Estimated by a model fitted to DFT

ML-r²SCAN+rVV10 gives tetragonal TiGa3(101) on rhombohedral NaInSe2(11-20) (remark: this method failed a lab check: work of separation) a work of interfacial separation of 1.42 J/m2.
ML-r²SCAN+rVV10 predicts that Ga(010) on ZrO2(210) (polar orthorhombic hafnia structure) (remark: this method failed a lab check: a work of adhesion's change between two substrates) has a work of separation (WoS) of 0.84 J/m2.
ML-r²SCAN+rVV10 predicts that tetragonal CoSn2(110) on hexagonal LiO(0001) (remark: this method failed a lab check: work of separation) has a work of interfacial separation of 1.81 J/m2.
ML-r²SCAN+rVV10 gives Pm-3m ScAl3(100) on Pm-3m NbO(100) a work of interfacial separation of 3.87 J/m2.
ML-r²SCAN+rVV10 gives trigonal SiTe2(10-10) on cubic DyH2(110) a work of interfacial separation of 1.31 J/m2.
ML-r²SCAN+rVV10 gives Fm-3m NaI(110) on I-42d CuGaSe2(110) a work of interfacial separation of 0.29 J/m2.
ML-r²SCAN+rVV10 gives R-3m HgIn(10-14) on Im-3m Ta(100) a work of interfacial separation of 2.75 J/m2.
ML-r²SCAN+rVV10 gives Pm-3m ZrRu(100) on I-42d MgSiAs2(110) (remark: this method failed a lab check: work of separation) a work of interfacial separation of 3.33 J/m2.